| Compound | Functional | Remark | Valence band offset of the first layer with respect to the second layer [eV] |
|---|---|---|---|
| junction between MgSTe (Te content 81.25%) and ZnCdTe (Zn content 6.25%) grown on InAs(110) | ML-HSE06 + spin-orbit coupling | this method failed a lab check | -0.91 |